{"formula": "ZnInAsSe", "sg": "#160", "xc": "ML-r2SCAN and r2SCAN+rVV10", "ion-clamped dielectric constant": 9.0}
{"formula": "OsGe", "sg": "#198", "xc": "ML-r²SCAN", "electronic dielectric permittivity εel (r2SCAN meta-GGA)": 22.7}